crystal & symmetry & case & functional & remark & result \\
\hline
HfY3SrN5 & C2/m, #12 & carbon at the nitrogen position & ML-r2SCAN with HSE06 band edges & further charges may be stable & transition level above valence band (0/-1) 0.6 eV \\
Sb3AsO6 & P-1, #2 & - & ML-r2SCAN+rVV10 & - & formation energy -1.4 eV/atom \\
junction between SrSnO3 and NaSbO3, (001) orientation, at the in-plane lattice constant of BaTiO3 & - & - & an ML model of a dielectric-dependent hybrid with spin–orbit coupling & this method failed a lab check & hole barrier from the first layer into the second -0.1 eV \\
MgMnGeTe3 & Pmn21 & at 300 K & ML-r2SCAN+rVV10 & - & isotopically pure lattice thermal conductivity 2.4 W/(m K) \\
Cu3Au(111)/WSi2(001) & - & - & ML-r2SCAN+rVV10 & this method failed a lab check & work of separation 3.1 J/m² \\
a-Fe–Ga–Si (74 at.% Fe, 14 at.% Ga and 12 at.% Si) & - & - & ML-r²SCAN & a learned potential made the glass & density 7.3 g/cm³ \\
LaCu2 deposited on InAlP2(001) & - & - & ML-r²SCAN & - & interface energy -1.4 J/m² \\
Sc(0001)/CoSi2(111) & - & - & ML-r2SCAN+rVV10 & this method failed a lab check & work of separation 4.2 J/m² \\
C8H17Cl4V3O4Sn & Ima2, #46 & - & ML-r2SCAN+rVV10 & - & hole mass 25 m_e \\
junction between InAs and In0.375Al0.5Ga0.125As0.5Sb0.5, (001) orientation, at the in-plane lattice constant of In0.625Al0.375As & - & - & ML-HSE06 with spin–orbit coupling & this method failed a lab check & hole barrier from the first layer into the second -0.2 eV \\
(001)-oriented CrTmGe surface & P4/nmm, #129 & - & ML-GGA-PBEsol & - & work function 2.9 eV \\
melt-quenched amorphous Ga–Ge–Te–S (64 at.% Ga, 6 at.% Ge, 13 at.% Te and 17 at.% S) & - & - & an ML model of a learned potential & - & density 4.6 g/cm³ \\